Machine-learning estimates, not calculations

estimated r²SCAN+rVV10 predicts that the cubic Fe₄N (111)/trigonal CaMg₂Sb₂ (0001) interface (remark: this method failed a lab check: work of separation) has a work of separation of 1.7 J/m^2.
estimated r²SCAN+rVV10 predicts that the perovskite Ti₃AlN (100)/tetragonal SrO₂ (001) interface (remark: this method failed a lab check: work of separation) has a work of separation of 6.5 J/m^2.